{"formula": "Rh(001)/YTaO₄(010) interface", "xc": "ML-r2SCAN+rVV10 with HSE06 band edges", "Schottky barrier to the conduction band [eV]": 1.6}
{"formula": "amorphous As65Si19Te13Se3", "xc": "ML-r2SCAN+rVV10", "remark": "a learned potential made the glass", "Young's modulus [GPa]": 29}
{"formula": "KLa₂Ag₅Te₁₀", "sg": "P1, no. 1", "xc": "ML-r2SCAN+rVV10", "E_f [eV/atom]": -0.7}
{"formula": "Rh₄Au₃", "sg": "I4₁/acd, no. 142", "xc": "ML-r²SCAN", "E_f [eV/atom]": 0.1}
{"formula": "Pt9ZrO20", "sg": "C2/m", "case": "(001) surface", "xc": "ML-r²SCAN", "IP [eV]": 6.7}
{"formula": "Sr₂₄In₃RuPt₈", "sg": "Immm, no. 71", "xc": "ML-r²SCAN", "Drude plasma energy ħΩ_p [eV]": 1.6}
{"formula": "Sn₅Se₆Br₄Cl₄", "sg": "P3̄, no. 147", "xc": "ML-r2SCAN+rVV10", "compression modulus [GPa]": 19}
{"formula": "YZr5Si4", "sg": "P4/m", "case": "(310) surface", "xc": "ML-r²SCAN", "work function [eV]": 3.6}
{"formula": "Sr₆Zn₂CoH₆Br₁₂(101̄) surface", "sg": "P2₁, no. 4", "xc": "ML-r2SCAN+rVV10", "IP [eV]": 5.9}
{"formula": "R3̄m Bi(0001) on a P6₃/mmc Ru(0001) substrate", "xc": "ML-r2SCAN+rVV10", "remark": "this method failed a lab check", "ideal work of separation (W_sep) [J/m^2]": 1.9}
{"formula": "Ag₂GaCrO₄", "sg": "P2/m, no. 10", "xc": "ML-r2SCAN+U", "compression modulus [GPa]": 158}
{"formula": "Sr₂RhAgN", "sg": "P4/mmm, no. 123", "xc": "ML-r²SCAN", "modulus of rigidity (G) [GPa]": 35}